Calculated results with some random noise added

approximate HSE06 run on monoclinic HfO2, La_Hf-V_O complex finished: pair binding energy (La_Hf(-1) + v_O(-1) → La_Hf–v_O(-2)) = 0.14 eV